compound  functional  remark  work of interfacial separation per unit area [J/m^2]
CuZn (110)/MgTiO3 (0001) stack  ML-r2SCAN+rVV10  this method failed a lab check  0.80
Cu (111)/CaF2 (111) stack  ML-r2SCAN+rVV10  this method failed a lab check  0.43
Co(0001) on Sc2O3(110) (bixbyite structure)  ML-r2SCAN+rVV10  this method failed a lab check  1.35
Ir(111) on TaN-ended Ta2N(11−21) (ε-Fe2N structure)  ML-r2SCAN+rVV10  this method failed a lab check  5.25